Compound; Functional; Remark; Unrelaxed work of separation [J m-2]
interface between largely disordered Nb₃Cu and a-Al₂O₃; ML-DFT (r2SCAN); a learned potential made the glass; 3.0